P4/nmm BaZrN2(001) on Pnnm InS(101); ML-r²SCAN+rVV10 with HSE06 band edges; valence band offset (BaZrN₂ relative to InS): 0.11 eV
LaRhSe₃ in C222₁; ML-r²SCAN+rVV10; ħω_p: 0.49 eV
Mo7ReS16 in Amm2; ML-r²SCAN+rVV10; estimated band-gap energy: 0.05 eV
Y₂TiO₃(O₂)₂(010) in Immm, from the bulk band edges; ML-hybrid DFT (HSE06); ionization potential: 6.86 eV
Sr₂Sn₂Ge in C2/m; ML-DFT (r2SCAN); ΔHf: -0.61 eV atom⁻¹
ZrNi₃/silicon(111) Schottky junction; ML-r²SCAN with HSE06 band edges (remark: this method failed a lab check); n-type barrier height: 0.45 eV
Lu₂TiO₅ in Cmcm; ML-r²SCAN+rVV10; shear modulus of elasticity: 61 GPa
ML antimonene/vanadium(110) interface; ML-r²SCAN+rVV10 with HSE06 band edges (remark: this method failed a lab check); n-type barrier height: 0.79 eV
B₀.₇₃Si₀.₂₄Ti₀.₀₃O₁.₆₄ glass; ML-r²SCAN+rVV10 (remark: a learned potential made the glass); density ρ: 2.05 g cm⁻³
TiNbAlBTe4 in P21/c; ML-r²SCAN+rVV10; ΔHf: -0.56 eV atom⁻¹
Ga₀.₃₄Ti₀.₂₈Zn₀.₂₆Sn₀.₁₂O₁.₅₇ glass; ML-r²SCAN+rVV10 (remark: a learned potential made the glass); Young's modulus (Y): 109 GPa
Ra2SiO4 in I-42d, S on O's site; ML-r²SCAN with HSE06 band edges (remark: further charges may be stable); (0/+1) defect level above the top of the valence band: 1.12 eV
Ba₂HfGaN in P2₁/m; ML-r²SCAN+rVV10; estimated band-gap energy: 0.00 eV
Ca₅PdSr₄ in P4/mmm; ML-DFT (r2SCAN); shear modulus of elasticity: 9.0 GPa
infinite-layer BaCuO₂, barium vacancy hopping, ion charge: 2, path: the easiest; ML-HSE06 on a learned potential's paths; migration energy barrier: 2.03 eV
MoFe4 in I4/m; ML-DFT (LDA); estimated band-gap energy: 0.00 eV
HoIrPd in Pnma, (012) surface; ML-DFT (r2SCAN); DFT-r2SCAN adsorption energy of atomic chlorine: -2.44 eV
SrZn₁₁(110) in I4₁/amd; ML-DFT (r2SCAN); work function φ: 3.69 eV
Y₃InS₆ in R3, sulfur-site bromine (Br_{S}); ML-r²SCAN+rVV10 with HSE06 band edges (remark: further charges may be stable); (-1/0) defect level above the top of the valence band: 2.73 eV
RuTaTe₃(100) in P2₁/m; ML-DFT (r2SCAN); work function φ: 4.67 eV
gold(001) deposited on zirconium nitride (110); ML-r²SCAN+rVV10 (remark: this method failed a lab check); work of separation W_sep: 2.75 J/m2
bilayer of GaScH₃F₃; ML-r²SCAN+rVV10 (remark: this method failed a lab check); ideal work of separation: 0.382 J/m2
Cs₂InAgGeAsO₇ in P1̄; ML-hybrid DFT (HSE06); estimated band-gap energy: 3.14 eV
Mg2PtIr in P4/mmm; ML-DFT (r2SCAN); ħω_p: 6.55 eV